ML-r2SCAN meta-GGA predicts that Ca6YBe10Cu14Ag6 (P1) has a plasmonic quality factor −ε1/ε2 at 633 nm of 1.4.

ML-r2SCAN meta-GGA gives Cu2Ag4ZnIn (P-4m2) a position of the reflectivity dip of 460 nm.